Calculated results with some random noise added

At the approximate HSE06 level, a single Bi atom replacing Si immediately neighbouring the Te-on-Si substitution in diamond cubic Si (Fd-3m) shows a E(+3/+1) − E_VBM of 0.1 eV. At the approximate r2SCAN level, F_int in NiSi2 (fluorite-type) shows a migration barrier (in all three dimensions) of 1.32 eV. At the approximate HSE06 level, a Mg_Sc substitution next to a vacancy on the O site in bixbyite Sc2O3 shows a binding energy (positive if they attract) (Mg_Sc(-1) + v_O(+2) → Mg_Sc–v_O(+1)) of 0.99 eV. At the approximate r2SCAN level, the -1 state of mobile interstitial N in Ge (diamond-cubic) (remark: At the lowest form or the saddle a carrier is only weakly bound, and spreads over much of the supercell) shows a rate-limiting migration barrier (in all three dimensions) of 0.36 eV. At the approximate HSE06 level, the Zn_Al-Zn_Al complex in α-Al2O3 shows an energy released by the reaction Zn_Al(-1) + Zn_Al(-1) → Zn_Al–Zn_Al(-2) of -0.62 eV. According to approximate HSE06, S on N's site next to S on N's site in wurtzite AlN has a 0/-1 thermodynamic level (from VBM) of 5.44 eV. At the approximate HSE06 level, Ta on the Hf site paired with substitutional Y on the Zr sublattice in Hf0.5Zr0.5O2 in hafnia's polar orthorhombic form, with Hf and Zr in alternate (001) planes (remark: some electrons of Ta_Hf–Y_Zr(-3) may be the host's own) shows a binding energy (positive if they attract) (Ta_Hf(-2) + Y_Zr(-1) → Ta_Hf–Y_Zr(-3)) of 0.06 eV. According to approximate HSE06, Br on Te's site next to a vacancy of Cd in zinc-blende CdTe has a binding energy (positive if they attract) (Fermi level at mid-gap) of 0.97 eV. At the approximate HSE06 level, the Al_Y-V_O pair in cubic Y2O3 shows a ε(+1/0) above the valence band maximum of 4.29 eV. At the approximate HSE06 level, F substituting for S in the first coordination shell of a single F atom replacing S in bulk 2H-MoS2 (remark: F_S–F_S(+2) has its parts in two layers) shows an association energy for F_S(+1) + F_S(+1) → F_S–F_S(+2) of 0.48 eV. According to approximate HSE06, the N-on-C substitution adjacent to O on the C sublattice in 3C-SiC has a binding energy for N_C(+1) + O_C(+2) → N_C–O_C(+3) of -0.86 eV. At the approximate HSE06 level, Fe at a site normally held by Ga paired with one Al atom in place of a host Ga atom at nearest-neighbour distance in wurtzite GaN shows a binding energy of the pair in charge state 0 of 0.21 eV.